Neural-network predictions for possibly hypothetical materials (not calculations)

formula & functional & remark & result \\
\hline
As$_{26}$Ge$_{16}$Se$_{8}$Si$_{9}$Te$_{41}$ glass & ML-HSE06 & a learned potential made the glass & predicted gap without tail states 1.52 eV \\
Cu$_{25}$Se$_{42}$Si$_{11}$Te$_{22}$ glass & ML-r²SCAN+D3 & a learned potential made the glass & predicted gap without tail states 1.38 eV \\
amorphous Si58Ti26Ta16 oxide & ML-HSE06 & a learned potential made the glass & predicted electronic gap counting tail states 4.74 eV \\
amorphous Ga16As11Si9S42Se22 & ML-r²SCAN+D3 & a learned potential made the glass & predicted gap without tail states 1.96 eV \\
Si$_{0.73}$Mg$_{0.27}$O$_{x}$N$_{y}$ glass (N/(N+O) = 0.12) & ML-r2SCAN & a learned potential made the glass & predicted electronic gap counting tail states 3.78 eV \\
Ge$_{0.2}$Sb$_{0.3}$Te$_{0.2}$Se$_{0.3}$ glass & ML-r²SCAN+D3 & a learned potential made the glass & predicted gap without tail states 1.14 eV \\
As$_{7}$Ge$_{40}$Se$_{10}$Te$_{43}$ glass & ML-HSE06 & a learned potential made the glass & predicted gap without tail states 1.33 eV \\
SiO$_{2}$-SrO-Y$_{2}$O$_{3}$ glass (31.2 mol% SrO and 4.2 mol% Y$_{2}$O$_{3}$, balance SiO$_{2}$) & ML-r2SCAN & a learned potential made the glass & predicted electronic gap counting tail states 4.44 eV \\
amorphous Ta68Si32 oxynitride with 23% N & ML-HSE06 & a learned potential made the glass & predicted electronic gap counting tail states 3.47 eV \\
Si$_{0.57}$Mg$_{0.27}$Y$_{0.16}$O$_{x}$N$_{y}$ glass (N/(N+O) = 0.07) & ML-HSE06 & a learned potential made the glass & predicted electronic gap counting tail states 5.00 eV \\
SiO$_{2}$-La$_{2}$O$_{3}$ glass (29 mol% La$_{2}$O$_{3}$, balance SiO$_{2}$) & ML-HSE06 & a learned potential made the glass & predicted electronic gap counting tail states 5.77 eV \\
Ga$_{16}$Se$_{49}$Te$_{35}$ glass & ML-r²SCAN+D3 & a learned potential made the glass & predicted gap without tail states 1.04 eV \\
As$_{31}$Sb$_{23}$Se$_{17}$Te$_{29}$ glass & ML-r²SCAN+D3 & a learned potential made the glass & predicted gap without tail states 1.13 eV \\
As$_{10}$Se$_{19}$Te$_{71}$ glass & ML-r²SCAN+D3 & a learned potential made the glass & predicted gap without tail states 0.93 eV \\
amorphous As24Si16Bi20Te40 & ML-HSE06 & a learned potential made the glass & predicted gap without tail states 1.51 eV \\
Si$_{0.56}$Mg$_{0.44}$O$_{x}$N$_{y}$ glass (N/(N+O) = 0.17) & ML-r2SCAN & a learned potential made the glass & predicted electronic gap counting tail states 3.52 eV \\